Crystal	Symmetry	Functional	Absorptive part of the interband relative permittivity at 2 eV
Sr2C	R-3m	ML-r2SCAN+rVV10	4.6
Rh9Y2La	R-3m, No. 166	ML-r2SCAN meta-GGA	27
Nb4In3Ga6Cu3Si2	I-4m2	ML-r2SCAN meta-GGA	24
PdZn3	I4/mmm	ML-r2SCAN meta-GGA	14